ML estimates for known or invented materials

ML-r²SCAN run on Ba2Cu4SnSb3 [P-4m2] finished: mean atomic volume = 23.5 Å3/atom